Approximate values from a learned model (not simulated directly).

Crystal & Symmetry & Case & Method & Remark & Result \\
\hline
W$_3$Cu on Al$_2$O$_3$ & - & - & ML-DFT (r2SCAN) & a learned potential made the glass; this method failed a lab check & effective workfunction Φ$_{eff}$ 4.07 eV \\
C6H20Cl2N4O4S & P-1 & - & ML-hybrid DFT (HSE06) & - & ε(0) 4.43 \\
TiSn & P6$_3$/mmc & - & ML-r2SCAN+rVV10, quasi-harmonic to first order & - & r2SCAN-calculated average linear thermal expansivity at T = 300 K 9.1 ppm/°C \\
YPd$_2$Al$_2$(116) surface & I4/mmm & - & ML-r2SCAN+rVV10 & - & work function Φ 3.99 eV \\
Ga$_{13}$AsP$_{10}$Se$_3$ & P3 & - & ML-r2SCAN+rVV10 & - & ΔH$_f$ -0.53 eV atom⁻¹ \\
RbCuTeS$_3$ & Pmn2$_1$ & - & ML-r2SCAN+rVV10 & - & isotropic average of the lattice thermal conductivity tensor at 300 K without isotopic disorder (phonon Boltzmann equation, r2SCAN meta-GGA) 0.66 W/(m·K) \\
NH$_4$NaSeO$_4$·2H$_2$O(001) surface & P2$_1$2$_1$2$_1$ & from the bulk band edges & ML-hybrid DFT (HSE06) & - & ionization potential 8.01 eV \\
Mg$_2$CdTe$_3$ & Cc & - & ML-DFT (r2SCAN) & - & ε(0) 8.3 \\
Li$_2$S(111) on top of Ge(110) & - & - & ML-r2SCAN+rVV10 with HSE06 band edges & - & barrier height for holes going from Li$_2$S to Ge -1.21 eV \\
glassy Al$_{0.63}$Si$_{0.24}$Ca$_{0.13}$O$_x$ & - & - & ML-r2SCAN with HSE06's shift & a learned potential made the glass; this method failed a lab check & predicted Tauc bandgap E$_g$ 5.99 eV \\
Mo$_3$Au$_3$B$_8$ & Pmm2 & - & ML-DFT (r2SCAN) & - & modulus of rigidity (G) 102 GPa \\
Cs6Na5AlAs2Te2S2 & Pccm & - & ML-r2SCAN+rVV10 & - & modulus of rigidity (G) 10.9 GPa \\
Fm-3m LiH(100) on F-43m GaAs(111)B, fit 3 & - & - & ML-r2SCAN+rVV10 with HSE06 band edges & - & barrier height for holes going from LiH to GaAs -1.57 eV \\
V$_2$GaC(0001) on CaO$_2$H$_2$(0001) & - & - & ML-r2SCAN+rVV10 with HSE06 band edges & this method failed a lab check & Schottky barrier Φ$_n$ 1.52 eV \\
Cs$_2$ZnH$_4$ & Pnma & - & ML-hybrid DFT (HSE06) & - & electronic part of the relative permittivity (ε$_{el}$) 2.98 \\
AlMo on amorphous HfSiO4 & - & - & ML-DFT (r2SCAN) & a learned potential made the glass & work of separation W$_{sep}$ without relaxation 1.15 J/m² \\
Ba$_3$CdZn$_2$W$_2$O$_{12}$ & R3m & - & ML-hybrid DFT (HSE06) & - & predicted bandgap energy 4.40 eV \\
Ag$_2$Cu$_2$CoZnYGe & No. 216 & - & ML-DFT (r2SCAN) & - & modulus of rigidity (G) 23.0 GPa \\
TiWRu & Cmcm & (021) surface & ML-DFT (r2SCAN) & - & surface energy σ 3.14 J/m² \\
Ba3Mg12GeTe17 & P42/m & - & ML-DFT (r2SCAN) & - & high-frequency dielectric constant ε$_∞$ (r2SCAN) 6.26 \\
Ba2FeBiSb & Cmc21 & O on Bi's site & ML-r2SCAN+rVV10 with HSE06 band edges & further charges may be stable & (+1/0) charge transition level above the VBM 0.58 eV \\
TiSi$_2$(111) (C54 structure) with a La(111) overlayer & - & - & ML-r2SCAN+rVV10 & this method failed a lab check & reversible work per unit area to separate the interface into two free surfaces 2.76 J/m² \\
PtTe/ML PbI$_2$ contact & - & - & ML-r2SCAN+rVV10 with HSE06 band edges & this method failed a lab check & Schottky barrier Φ$_n$ 0.56 eV \\
largely disordered TlZn on Al$_2$O$_3$, with 2 O/nm² at the interface & - & - & ML-DFT (r2SCAN) & a learned potential made the glass; this method failed a lab check & effective workfunction Φ$_{eff}$ 4.43 eV \\